Surrogate-model predictions

Calculations on the Ga(010)/Ti-terminated 211 MAX-structured Ti2SC(0001) interface with surrogate r²SCAN+rVV10 (remark: this method has passed no lab check, and failed one on pairs that react) yield a work of separation of 3.45 J/m².
Calculations on P-6m2 WC(10-10) on P6/mmm AlB2(10-11) with surrogate r²SCAN+rVV10 yield a work of separation of 3.31 J/m².
Calculations on In(101) on LiGaO2(010) (β-NaFeO2 structure) with surrogate r²SCAN+rVV10 (remark: this method failed a lab check: a work of adhesion's change between two substrates) yield a work of separation of 0.92 J/m².
With surrogate r²SCAN+rVV10, we obtain for Na(110) on PdCoO2(01−11) (delafossite structure) (remark: this method has passed no lab check, and failed one on pairs that react) a work of separation of 1.86 J/m².
Calculations on Pnma Ir2Si(001) on Pnnm PtGe2(010) with surrogate r²SCAN+rVV10 yield a work of separation of 2.7 J/m².
With surrogate r²SCAN+rVV10, we obtain for the Sr(111)/ζ-Fe2N-structured Mo2C(110) interface (remark: this method has passed no lab check, and failed one on pairs that react) a work of separation of 2.26 J/m².
With surrogate r²SCAN+rVV10, we obtain for C2221 Y3TaO7(100) on Ama2 Sr2SnS4(100) a work of separation of 1.32 J/m².
With surrogate r²SCAN+rVV10, we obtain for La2BiO2(103) grown on Mg(0001) a work of separation of 0.9 J/m².
With surrogate r²SCAN+rVV10, we obtain for Fm-3m Cu(110) on R-3 ScCl3(0001) (remark: this method failed a lab check: work of separation) a work of separation of 0.38 J/m².
With surrogate r²SCAN+rVV10, we obtain for OsAl2(001) grown on AgScO2(0001) a work of separation of 2.72 J/m².
With surrogate r²SCAN+rVV10, we obtain for CaF2(110) grown on Sr3BiN(110) a work of separation of 0.75 J/m².
Calculations on P6/mmm YSi2(10-11) on P63/mmc Tm(10-11) with surrogate r²SCAN+rVV10 yield a work of separation of 2.49 J/m².
Calculations on PaAs(100) grown on V3Sn(100) with surrogate r²SCAN+rVV10 yield a work of separation of 2.39 J/m².
With surrogate r²SCAN+rVV10, we obtain for F-43m InP(111)B on R-3c Fe2O3(0001) a work of separation of 1.47 J/m².
With surrogate r²SCAN+rVV10, we obtain for Co2FeAl(111) grown on ThO2(111) (remark: this method failed a lab check: work of separation) a work of separation of 2.23 J/m².
With surrogate r²SCAN+rVV10, we obtain for MnAs(10-10) grown on Y3Ge4(001) a work of separation of 1.61 J/m².
Calculations on P4/mmm NbIr(110) on I-4 ZnAl2Te4(100) with surrogate r²SCAN+rVV10 (remark: this method failed a lab check: work of separation) yield a work of separation of 1.89 J/m².
Calculations on PtSe2(0001) grown on Ca4P2O(001) with surrogate r²SCAN+rVV10 (remark: this method failed a lab check: work of separation) yield a work of separation of 0.66 J/m².
Calculations on Sr4P2O(101) grown on CaMg2Bi2(10-11) with surrogate r²SCAN+rVV10 yield a work of separation of 1.25 J/m².
Calculations on PtS(001) grown on PbTe(100) with surrogate r²SCAN+rVV10 yield a work of separation of 0.37 J/m².
With surrogate r²SCAN+rVV10, we obtain for RbN3(001) grown on MgCl2(0001) a work of separation of 0.17 J/m².
With surrogate r²SCAN+rVV10, we obtain for P63/mmc Na3As(10-10) on R-3m BaNiF6(11-20) a work of separation of 2.08 J/m².
Calculations on F-43m ZnTe(110) on Imma NiFe2O4(100) [spinel (110)] with surrogate r²SCAN+rVV10 yield a work of separation of 1.17 J/m².
Calculations on Si(111) grown on AlTaO4(010) with surrogate r²SCAN+rVV10 yield a work of separation of 1.33 J/m².
With surrogate r²SCAN+rVV10, we obtain for Cr3Si(111) grown on LaSeF(10-12) (remark: this method failed a lab check: work of separation) a work of separation of 1.98 J/m².
Calculations on PdTe(10-11) grown on Ca2Ge(001) with surrogate r²SCAN+rVV10 (remark: this method failed a lab check: work of separation) yield a work of separation of 1.53 J/m².
Calculations on the Nb(110)/CuAl2-structured Ni2B(101) interface with surrogate r²SCAN+rVV10 (remark: this method has passed no lab check, and failed one on pairs that react) yield a work of separation of 4.61 J/m².
Calculations on CuAu(101) grown on RbO(011) with surrogate r²SCAN+rVV10 (remark: this method failed a lab check: work of separation) yield a work of separation of 0.6 J/m².
With surrogate r²SCAN+rVV10, we obtain for P4/mmm SrNb4O6(001) on Pnma Li3PO4(101) (remark: this method failed a lab check: work of separation) a work of separation of 1.22 J/m².
Calculations on ZnTe(110) grown on CoCr2O4(110) with surrogate r²SCAN+rVV10 yield a work of separation of 1.13 J/m².
With surrogate r²SCAN+rVV10, we obtain for LiTl(110) grown on Mo3Si(110) a work of separation of 2.56 J/m².
Calculations on VB2(10-12) grown on monoclinic HfO2(11-1) with surrogate r²SCAN+rVV10 (remark: this method failed a lab check: work of separation) yield a work of separation of 1.87 J/m².